Estimated by a model fitted to DFT

hexagonal Nb3S4(11-20) on hexagonal SrPd5(10-10); ML-estimated r2SCAN+rVV10; work of separation: 1.88 J/m²
tetragonal TaAs(001) on cubic SrTiO3(100); ML-estimated r2SCAN+rVV10 (remark: this method failed a lab check: work of separation); work of separation: 2.08 J/m²
I-4 Cu2ZnSnS4(001) on I41/a SrZnF4(001); ML-estimated r2SCAN+rVV10; work of separation: 0.78 J/m²
C15 MgCu2(111) on rhombohedral InF3(01-12); ML-estimated r2SCAN+rVV10 (remark: this method failed a lab check: work of separation); work of separation: 2.27 J/m²
tetragonal Co2B(110) on rhombohedral RbErS2(10-14); ML-estimated r2SCAN+rVV10 (remark: this method failed a lab check: work of separation); work of separation: 1.48 J/m²
Pm-3m SmRh(111) on Pm-3m FeNi3(111); ML-estimated r2SCAN+rVV10; work of separation: 3.46 J/m²
cubic CoAl(110) on cubic Ge(110); ML-estimated r2SCAN+rVV10 (remark: this method failed a lab check: work of separation); work of separation: 2.66 J/m²
cubic TiW(111) [bcc (111)] on cubic ZnSe(110); ML-estimated r2SCAN+rVV10 (remark: this method failed a lab check: work of separation); work of separation: 2.41 J/m²